ML-DFT-r2SCAN predicts that a film of Au3W on a-Al2O3, interfacial oxygen 2 nm⁻² (remark: a learned potential made the glass; this method failed a lab check) has a gate electrode EWF of 5.2 eV.